{"compound": "TaRu in contact with cadmium sulfide (10-10)", "method": "ML-r2SCAN with HSE06 band edges", "remark": "this method failed a lab check", "ΦBn [eV]": 0.12}
{"compound": "ZrPt3 in contact with gallium arsenide (001)", "method": "ML-r2SCAN with HSE06 band edges", "remark": "this method failed a lab check", "ΦBn [eV]": 0.63}
{"compound": "CaGe in contact with AlGaN2 (000-1)", "method": "ML-r2SCAN with HSE06 band edges", "remark": "this method failed a lab check", "ΦBn [eV]": 2.22}
{"compound": "Pd2Ga in contact with gallium arsenide (001)", "method": "ML-r2SCAN with HSE06 band edges", "remark": "this method failed a lab check", "ΦBn [eV]": 0.77}
{"compound": "Sc2Pt in contact with germanium (110)", "method": "ML-r2SCAN with HSE06 band edges", "remark": "this method failed a lab check", "ΦBn [eV]": 0.45}
{"compound": "hafnium in contact with H-terminated diamond (111)", "method": "ML-r2SCAN with HSE06 band edges", "remark": "this method failed a lab check", "ΦBn [eV]": 4.60}
{"compound": "ZrPd3 in contact with Ga2AsP (110)", "method": "ML-r2SCAN with HSE06 band edges", "remark": "this method failed a lab check", "ΦBn [eV]": 1.04}
{"compound": "ErAu in contact with aluminum nitride (000-1)", "method": "ML-r2SCAN with HSE06 band edges", "remark": "this method failed a lab check; 4f levels left out", "ΦBn [eV]": 2.00}